Surrogate-model predictions for known or invented materials (not first-principles results).

ML-r²SCAN with HSE06 band edges predicts that N on O's site in BaIn2O4 in P21/m (in the growth that favours it most) (remark: further charges may be stable) has a formation energy for E_F in the middle of the band gap of 2.86 eV.